Surrogate-model predictions

{"formula": "zircon-type hafnium silicate", "case": "Mg–N defect pair (Mg_Hf–N_O)", "xc": "ML-predicted DFT-HSE06", "binding energy (energy released on pairing) for Mg_Hf[-] + N_O[4+] -> (Mg_Hf–N_O)[3+] [eV]": 4.11}
{"formula": "2H-WS2", "sg": "P63/mmc", "case": "F on S's site next to Si on W's site", "xc": "ML-estimated DFT-HSE06", "binding energy (energy released on pairing) for neutral pair from neutral constituents [eV]": 1.62}
{"formula": "cubic ZnS", "case": "potassium-for-zinc substitution complexed with a silicon-for-zinc substitution", "xc": "ML-predicted DFT-HSE06", "binding energy (energy released on pairing) for neutral pair from neutral constituents [eV]": 2.99}
{"formula": "rutile TiO2", "sg": "P42/mnm", "case": "As on O's site next to Nb on Ti's site", "xc": "ML-estimated DFT-HSE06", "binding energy (energy released on pairing) for As_O[-] + Nb_Ti[0] -> (As_O–Nb_Ti)[-] [eV]": 0.11}
{"formula": "zinc telluride (ZnTe)", "case": "Fe–N defect pair (Fe_Zn–N_Te)", "xc": "ML-DFT-HSE06", "binding energy (energy released on pairing) for Fe_Zn[0] + N_Te[-] -> (Fe_Zn–N_Te)[-] [eV]": 0.23}
{"formula": "bixbyite indium oxide", "sg": "Ia-3, no. 206", "case": "Be–Cu defect pair (Be_In–Cu_In)", "xc": "ML-estimated DFT-HSE06", "binding energy (energy released on pairing) for Be_In[0] + Cu_In[0] -> (Be_In–Cu_In)[0] [eV]": 0.86}
{"formula": "aluminum nitride (AlN)", "case": "Ga–La defect pair (Ga_Al–La_Al)", "xc": "ML-estimated DFT-HSE06", "binding energy (energy released on pairing) for Fermi level in the middle of the gap [eV]": 0.02}
{"formula": "rutile germanium dioxide", "sg": "P4_2/mnm, no. 136", "case": "Mg–Si defect pair (Mg_Ge–Si_Ge)", "xc": "ML-estimated DFT-HSE06", "binding energy (energy released on pairing) for Mg_Ge[0] + Si_Ge[0] -> (Mg_Ge–Si_Ge)[0] [eV]": 0.39}